an ML model of a dielectric-dependent hybrid + spin-orbit coupling predicts that PbZr0.75Ge0.25O3/Ba0.5Sr0.5ZrO3 on PbSnO3(001) (remark: this method failed a lab check) has a hole barrier from the first layer into the second of 1.22 eV. an ML model of a dielectric-dependent hybrid + spin-orbit coupling predicts that Ba0.5Sr0.5TiO3/KTa0.5Nb0.5O3 on LaScO3(001) (remark: this method failed a lab check) has a hole barrier from the first layer into the second of 0.24 eV. an ML model of a dielectric-dependent hybrid + spin-orbit coupling gives the KNbO3/Sr0.5Pb0.5TiO3 interface, strained to PbZr0.75Sn0.25O3 (001) (remark: this method failed a lab check) a hole barrier from the first layer into the second of -0.46 eV. an ML model of a dielectric-dependent hybrid + spin-orbit coupling gives the KSbO3/PbGeO3 interface, strained to GdScO3 (001) (remark: this method failed a lab check) a hole barrier from the first layer into the second of -1.16 eV.